Surrogate-model predictions

Within surrogate HSE06, Mo on the W site beside substitutional Mn on the W sublattice in 2H-WSe2 is found to have a binding energy evaluated at the valence band's top of -0.16 eV.
Within ML-HSE06, a single S atom replacing C next to one As atom in place of a host C atom in 4H-SiC [P63mc] is found to have a binding energy for E_F pinned at mid-gap of -0.89 eV.
Within surrogate HSE06, the Ti-on-Zr substitution in the first coordination shell of substitutional C on the O site in HfZrO4 [Pc] (an ordered alloy) is found to have a binding energy of the pair in charge state +2 of 1.62 eV.
F occupying one As site as a nearest neighbour of the O_As substitutional defect in zinc-blende GaAs was studied in ML-estimated HSE06, where its binding energy (positive if they attract) (between neutral defects) equals 0.98 eV.
Within estimated HSE06, a complex of substitutional Ca on the Hf sublattice and W in place of one Hf atom in polar orthorhombic HfO2 is found to have a binding energy (positive if they attract) (Ca_Hf(0) + W_Hf(+2) → Ca_Hf–W_Hf(+2)) of 0.39 eV.
Within ML-predicted HSE06, the Si_Ga-Ti_In complex in CuAu-I ordered InGaAs2 [P-4m2] (an ordered alloy) is found to have an energy released by the reaction Si_Ga(+1) + Ti_In(+1) → Si_Ga–Ti_In(+2) of -0.29 eV.
A complex of P on the Ge site and a Zn atom occupying a Ge site in germanium was studied in ML-estimated HSE06, where its equilibrium binding energy at the valence band's top equals 0.9 eV.
A complex of B on the In site and Ca substituting for In in ZB InP was studied in ML-HSE06, where its binding energy of the complex formed via B_In(0) + Ca_In(-1) → B_In–Ca_In(-1) equals 0.18 eV.
Within ML-HSE06, the Zr_C-C_i pair in cubic diamond (C) is found to have an energy lowering upon pairing, Zr_C(0) + C_i(-2) → Zr_C–C_i(-2) of 3.81 eV.
The F interstitial with the F_i defect as its nearest neighbour in monoclinic Ga2O3 was studied in surrogate HSE06, where its complex binding energy with E_F at mid-gap equals 0.06 eV.
Within ML-predicted HSE06, one N atom in place of a host O atom with substitutional Sb on the Zr site as its nearest neighbour in monoclinic ZrO2 is found to have a complex binding energy with E_F at the host's own trapped hole's level of -0.67 eV.
Within ML-HSE06, a vacancy on the O site beside Nb replacing a La atom in rhombohedral LaAlO3 [R-3c] is found to have a binding energy (positive if they attract) (Nb_La(+1) + v_O(0) → Nb_La–v_O(+1)) of 0.45 eV.
Within ML-estimated HSE06, Nb on Al's site next to Ti on Al's site in alpha-Al2O3 [R-3c] is found to have a pair binding energy at total charge -3 of 0.23 eV.
Within ML-HSE06, the Cu interstitial adjacent to interstitial Si in silicon is found to have a defect-pair binding energy for Cu_i(0) + Si_i(0) → Cu_i–Si_i(0) of 1.43 eV.
Within ML-HSE06, interstitial Na and Li on the Ca sublattice on neighbouring sites in CaF2 [Fm-3m] is found to have a binding energy, neutral complex from neutral partners of 8.9 eV.
A complex of vanadium at an interstitial site and bromine incorporated on the nitrogen sublattice in h-BN was studied in ML-predicted hybrid DFT (HSE06), where its association energy (neutral pair from neutral constituents, > 0 is attractive) equals 1.23 eV.
An Al atom occupying a Zn site next to Ta substituting for Zn in crystalline InGaZnO4, with Ga and Zn ordered in rows was studied in ML-predicted HSE06, where its complex binding energy for total charge +2 equals -0.26 eV.
Within ML-HSE06, one Na atom in an interstitial position with the C_Mg substitutional defect as its nearest neighbour in rock-salt MgO is found to have a complex binding energy, C_Mg(+2) + Na_i(+1) → C_Mg–Na_i(+3) of -0.08 eV.
Within ML-predicted HSE06, the nearest-neighbour configuration of Mg on the Cu sublattice and the Sn-on-Cu substitution in cuprite Cu2O is found to have a complex binding energy with E_F at the conduction band's bottom of 0.33 eV.
Within estimated HSE06, the La_i defect paired with Na at a site normally held by La at nearest-neighbour distance in hexagonal La2O3 is found to have an energy lowering upon pairing, Na_La(-2) + La_i(-1) → Na_La–La_i(-3) of 0.32 eV.
The W_Sn-V_Sn pair in tetragonal SnO was studied in ML-HSE06, where its association energy for W_Sn(+2) + v_Sn(-2) → W_Sn–v_Sn(0) equals 1.24 eV.
Within surrogate HSE06, a complex of an extra Na atom between lattice sites and Si at a site normally held by Ti at nearest-neighbour separation in tetragonal SrTiO3 is found to have a binding energy at E_F = mid-gap of 0.08 eV.
The B-on-Al substitution adjacent to Te substituting for N in wurtzite AlN was studied in ML-predicted HSE06, where its defect-pair binding energy for B_Al(+1) + Te_N(+2) → B_Al–Te_N(+3) equals 1.73 eV.
Within ML-predicted HSE06, potassium on the gallium site paired with substitutional selenium on the phosphorus sublattice in zinc-blende GaP is found to have a binding energy of the 0 complex of 0.8 eV.